Properties predicted by machine learning for possibly hypothetical materials:

formula	space group	case	method	remark	result
Li2BeCdAs2O8	R3, no. 146	-	ML-r²SCAN	-	hole mass 6.4 m_e
Ti2Pd3 on GaAs(100)	-	-	ML-r2SCAN with HSE06 band edges	this method failed a lab check	electron barrier 0.60 eV
Fe3Si(100) [Fm-3m] deposited on ZnTe(110) [F-43m]	-	-	ML-r2SCAN+rVV10 with HSE06 band edges	this method failed a lab check	electron barrier 1.04 eV
Co0.59Ta0.3Mo0.06B0.05 glass	-	-	ML-r²SCAN	a learned potential made the glass; the modulus is about 15% above a fully relaxed glass's	Young's modulus 170 GPa
Fm-3m RbCl(100) on Cm B4C(010)	-	-	ML-r2SCAN+rVV10	this method failed a lab check	work of separation 0.64 J/m²
BaMg8Cd7O16	P-1, no. 2	-	ML-r²SCAN	-	hole mass 1.95 m_e
NaGaSe2	P3m1, no. 156	-	ML-r2SCAN+rVV10	-	predicted band gap 0.34 eV
FeAlN2	P-4m2, no. 115	temperature: 300	ML-r²SCAN	-	mean lattice thermal conductivity with one isotope of each element at 300 K by the Boltzmann equation in r2SCAN 139 W/(m K)